Estimates for ideal, clean interfaces

* TbMg(100) on a TmAu(100) substrate: estimated r²SCAN+rVV10 separation work 2.77 J m-2
* CoSi(100) on a Ba5Sb4(100) substrate: estimated r²SCAN+rVV10 (remark: this method failed a lab check: work of separation) separation work 1.69 J m-2
* MgWO4(010) on an Al4CO4(110) substrate: estimated r²SCAN+rVV10 separation work 1.54 J m-2
* ZrTe(10-10) on a body-centered cubic W(110) substrate: estimated r²SCAN+rVV10 separation work 1.83 J m-2
* cubic TaN(100) on a Cr(111) substrate: estimated r²SCAN+rVV10 separation work 2.67 J m-2